According to an ML model of a dielectric-dependent hybrid with spin–orbit coupling, CaSn0.75Ge0.25O3/AgNbO3 on SrTiO3(001) (remark: this method failed a lab check) has a CBO (second layer − the first layer) of -1.2 eV.

At the ML-r²SCAN level, Cs3Rb3Ag6As4 (Pm) (remark: without LO-TO splitting) shows a top zone-centre optical mode of 242 cm-1.

According to ML-r²SCAN, Sr6AgRu2O12 (C2/m) (remark: without LO-TO splitting) has a top zone-centre optical mode of 725 cm-1.

According to ML-r2SCAN+rVV10, a ScAlCO(01-12) (R-3m)/Bi2TeO6(010) (Cmce) junction (remark: this method failed a lab check) has an ideal work of separation of 2.1 J m-2.

According to ML-r2SCAN+U, GaVIrO6 (P1) has a rigidity modulus of 88 GPa.

According to ML-r2SCAN+rVV10, bilayer RhTeBr (remark: this method failed a lab check) has a W_sep of 0.29 J m-2.

According to ML-r2SCAN with HSE06 band edges, a Cu antisite on the Zn site (CuZn) in Cu2ZnTiS4 (I-4) (in the growth environment that most promotes this defect) (remark: further charges may be stable) has a midgap formation energy of 0.0 eV.

At the ML-r2SCAN+rVV10 level, C7H5BF2O3 (P21/c) shows a rigidity modulus of 6 GPa.

According to ML-HSE06, Sr on Cs's site in CsF3 (I4/mcm) (remark: further charges may be stable) has an E(0/−1) - E_VBM of 4.7 eV.

According to ML-r2SCAN+rVV10, CaHgSiS4 (Ama2) has a valence-band hole effective mass of 1.1 m_e.

According to ML-HSE06 with spin–orbit coupling, the In0.4375Ga0.5625As0.875P0.125/In0.875Ga0.125As0.9375P0.0625 heterojunction grown on InP(001) (remark: this method failed a lab check) has a CBO (second layer − the first layer) of -0.2 eV.

At the ML model of the study of adsorption in HSE06+D4 (starting from r2SCAN+rVV10's structures) level, the (010) surface of TbAgSi2 (Cmcm) shows a HSE06+D4 adsorption energy of hydrogen of -0.2 eV.

At the ML-r2SCAN+rVV10 level, a NbAs(101) (I41md)/HfO2(100) (P42/nmc) junction (remark: this method failed a lab check) shows an ideal work of separation of 1.5 J m-2.

At the ML-HSE06 level, the (013) surface of Mg2Nb2O7 (Cmcm) (from the bulk band edges) shows an ionization energy of 8.5 eV.

According to ML-r2SCAN+rVV10, amorphous (SiO2)0.635(MgO)0.307(Y2O3)0.058 (remark: a learned potential made the glass) has a gravimetric density of 2.9 g/cm^3.

According to ML-r²SCAN, a (101)-oriented surface of Cs2ZnF4 (I4/mmm) has a surface formation energy of 0.3 J m-2.